Predictions of a model fitted to DFT for materials that may not exist (not simulated directly)

[ML-r2SCAN+rVV10] Tl2InTaS5 (space group I4/m): κL (avg., isotopically pure, 300 K, r2SCAN-BTE) = 0.6 W m-1 K-1
[ML-DFT (r2SCAN)] Ga4PoO8 (space group #12), at 300 K: κL (isotopically pure) = 6 W m-1 K-1